Surrogate-model predictions (not simulated directly)

Calculations on melt-quenched amorphous Ge49Te46Se5 with ML-r2SCAN+rVV10 (remark: a learned potential made the glass) yield a dens. of 5.46 g/cc.
With ML-r2SCAN+rVV10, we obtain for amorphous Si87Ca8Sc5 oxide (remark: a learned potential made the glass) a dens. of 2.35 g/cc.
With ML-r2SCAN+rVV10, we obtain for melt-quenched amorphous As25Ge16Se35Te24 (remark: a learned potential made the glass) a dens. of 4.73 g/cc.
Calculations on amorphous Al74Si26 oxide with ML-r2SCAN+rVV10 (remark: a learned potential made the glass) yield a dens. of 2.93 g/cc.
Calculations on amorphous Hf27Si18Sb10Te45 with ML-r2SCAN+rVV10 (remark: a learned potential made the glass) yield a dens. of 7.14 g/cc.
With ML-r2SCAN, we obtain for melt-quenched amorphous Zr42B52Si6 (remark: a learned potential made the glass) a dens. of 5.77 g/cc.
With ML-r2SCAN+rVV10, we obtain for amorphous B45Al36Co19 oxynitride with 45% N (remark: a learned potential made the glass) a dens. of 3.02 g/cc.
Calculations on a-Cu39Fe29B13Zr19 with ML-r2SCAN (remark: a learned potential made the glass) yield a dens. of 7.60 g/cc.
With ML-r2SCAN+rVV10, we obtain for melt-quenched amorphous 80.2SnO2-13.2Ta2O5-6.6In2O3 (mol%) (remark: a learned potential made the glass) a dens. of 6.97 g/cc.
Calculations on melt-quenched amorphous Zn0.81Si0.19O0.546N0.429 with ML-r2SCAN+rVV10 (remark: a learned potential made the glass) yield a dens. of 4.83 g/cc.
Calculations on melt-quenched amorphous Sb11Sn7Se82 with ML-r2SCAN+rVV10 (remark: a learned potential made the glass) yield a dens. of 4.68 g/cc.
With ML-r2SCAN+rVV10, we obtain for amorphous Fe93Ta7 oxynitride with 85% N (remark: a learned potential made the glass) a dens. of 6.02 g/cc.